Estimated by a model fitted to DFT

Compound  Symmetry  Case  Functional  Remark  Result
α-gallium nitride  -  defect pair of S substituting for N and an interstitial Be atom ($\mathrm{S_{N}}$–$\mathrm{Be_{i}}$)  surrogate HSE  -  association energy for neutral defects (energy cost of separating the pair) -0.38 eV
disilicon dinitride oxide (Si$_2$N$_2$O)  Cmc2$_1$, #36  defect pair of C substituting for Si and W substituting for Si (CSi–WSi)  estimated HSE  -  association energy for E$_F$ = E$_v$ + E$_g$/2 (energy cost of separating the pair) 0.68 eV
zinc-blende ZnTe  F$\bar{4}$3m, #216  diffusion of interstitial Hf, doubly positive  ML-r²SCAN  -  migration barrier 1.57 eV
Rh  Fm-3m  Cr migration by the vacancy mechanism, fcc, on Rh's site, paired with a vacancy of Rh  ML-predicted r²SCAN  -  migration barrier 1.67 eV
rock-salt titanium carbide  Fm$\bar{3}$m, #225  vacancy-assisted diffusion of substitutional Be on Ti sites  ML-estimated r²SCAN  -  migration barrier 4.31 eV
TiO2  I41/amd  Ca migration by the vacancy mechanism, anatase, on Ti's site, paired with a vacancy of Ti, charge -6  ML-predicted r²SCAN  -  migration barrier 2.13 eV
α-quartz silica  P3$_2$21, #154  defect pair of Al substituting for Si and Na substituting for Si (AlSi–NaSi)  ML-estimated HSE  shallow levels aren't counted  transition level ε(0/-1) measured from the VBM 2.24 eV
zircon-type ZrSiO$_4$  I4$_1$/amd, #141  vacancy-assisted diffusion of substitutional S on O sites, doubly positive  ML-estimated r²SCAN  -  migration barrier 2.34 eV